Compound & Space group & Case & Functional & Remark & Result \\
\hline
Er$_{2}$HfBi$_{2}$Se$_{2}$S$_{6}$ & P$\bar{1}$ & - & ML-HSE & - & high-frequency dielectric constant ε$_{∞}$ 7.94 \\
interface between LuSi and CdS(0001) & - & - & ML-r²SCAN with HSE06 band edges & this method failed a lab check & n-SBH -0.38 eV \\
ScCoSi$_{2}$Sn & Pnma & (2 1 0) surface & ML-r²SCAN & - & work function Φ 4.24 eV \\
Sc30Si19 & P-31m & - & ML-r²SCAN & - & estimated bandgap energy 0.00 eV \\
crystalline Nb3MoN4 on amorphous ZrO2 with 2 O/nm² between them & - & - & ML-r²SCAN & a learned potential made the glass; this method failed a lab check & EWF 4.18 eV \\
Ti6C5 & C2/m & C migration by the interstitial mechanism, path: the easiest & ML-r²SCAN on a learned potential's paths & - & migration energy 1.61 eV \\
monoclinic MgMoO$_{4}$(110)/tetragonal MgAs$_{4}$(101) & - & - & ML-r²SCAN+rVV10 with HSE06 band edges & - & valence band step from MgAs$_{4}$ to MgMoO$_{4}$ -3.57 eV \\
Ge$_{23}$O$_{44}$(CO$_{4}$) & C2 & (4 0 $\bar{1}$) surface & ML-r²SCAN & - & VBM depth below vacuum 7.54 eV \\